At the ML-r2SCAN level, DyAgSb2 [P4/nmm] shows a bulk modulus B0 of 71 GPa. At the ML-r2SCAN with hybrid band edges level, an a-Sm0.7Hf0.3O1.65/GaN stack (remark: a learned potential made the glass; this method failed a lab check; 4f levels left out) shows a conduction band offset (Sm0.7Hf0.3O1.65 minus GaN) of 1.5 eV. According to ML-DD-RSH-CAM with spin-orbit coupling, BeGeSb2 [I-42d] has an estimated Eg of 0.5 eV. According to ML-r2SCAN+rVV10 with HSE06 band edges, a trigonal HfS2(0001)/tetragonal CuInSe2(101) heterostructure has a valence band offset Ev(HfS2) − Ev(CuInSe2) of -1.0 eV. At the ML-r2SCAN level, Pt2AgZn [P4/mmm] shows a Drude plasma frequency of 7.1 eV. According to ML-r2SCAN+rVV10, C14H20N6Au8S2Mg [P-1] has a hole effective mass of 1.4 m₀. According to ML-r2SCAN+rVV10 with HSE06 band edges, Pm-3m NiAl(110) on P-4m2 CdZnTe2(001) [zincblende (100)] (remark: this method failed a lab check) has an n-SBH of 0.9 eV. At the ML model of a learned potential level, amorphous SiSbTeSe (atomic ratio Si:Sb:Te:Se = 14:12:28:46) shows a dens. of 4.5 g/cm3. According to ML-r2SCAN+rVV10, Sb4BBr6 [C2/c] has an estimated Eg of 1.1 eV. At the ML-r2SCAN level, the (0001) surface of ThN35 [P-6m2] shows a surface energy σ of 0.1 J m⁻². At the ML-r2SCAN with hybrid band edges level, amorphous Ti0.6Ga0.4O1.8 on Ga2AsP (remark: a learned potential made the glass; this method failed a lab check) shows a conduction band offset (Ti0.6Ga0.4O1.8 minus Ga2AsP) of 0.5 eV. According to ML-r2SCAN on a learned potential's paths, V_Zn migration in Zn3Ca [Pmmn] (path: the easiest) has an activation energy for migration of 0.4 eV. According to ML-r2SCAN and r2SCAN+rVV10, Ca2ZnP2 [Cmc2_1] has a static k value of 16. According to ML-HSE06, amorphous Ge–Ta–O–N (35.3 at.% Ge, 1.9 at.% Ta, 37.7 at.% O and 25.1 at.% N) (remark: a learned potential made the glass) has an estimated Eg (with band tails) of 3.3 eV. At the ML-r2SCAN, quasi-harmonic to first order level, Lu2Sc4Si6O21 [C2/m] shows an αV/3 at 300 K (r2SCAN) of 2 ×10⁻⁶ K⁻¹. At the ML-HSE06 level, a Fe-for-Mg substitution in MgGeO3 [C2/c] (remark: further charges may be stable) shows a trap level Et − Ev (+1/0) of 2.7 eV. At the ML-r2SCANh level, Mn2Bi4Te7As4Se7 [P-1] (remark: without LO-TO splitting) shows a highest optical phonon frequency at Γ of 228 cm^-1. According to ML-r2SCAN+rVV10 with HSE06 band edges, a cubic CdTe(110)/tetragonal NiF2(110) heterostructure has a valence band offset Ev(CdTe) − Ev(NiF2) of 2.9 eV. At the ML-r2SCAN level, ZnGe2Cl6 [P-31m] shows an ε∞ (r2SCAN) of 4.1. According to ML-r2SCAN+rVV10 with HSE06 band edges, R-3m KSmS2(10-14) on P-3m1 Ba3MgNb2O9(01-11) (remark: 4f levels left out) has a valence band offset Ev(KSmS2) − Ev(Ba3MgNb2O9) of 2.0 eV. According to ML-r2SCAN, Ca4InO5 [I4/m] has a rigidity modulus of 68 GPa. According to ML-HSE06, NaLiZn3Ge3N4S4 [P-4] has an estimated Eg of 3.2 eV. According to ML-r2SCAN+rVV10 with HSE06 band edges, a F-for-Se substitution in Mg2CdGeTe2Se2 [Fmm2] (growth conditions giving the lowest defect formation energy) (remark: further charges may be stable) has a defect formation energy E^f for a mid-gap Fermi level of 1.7 eV. At the ML-r2SCAN with HSE06 band edges level, a Ni-for-Ag substitution in AgCuIn2S4 [I-4] (remark: further charges may be stable) shows a trap level Et − Ev (0/-1) of 1.6 eV.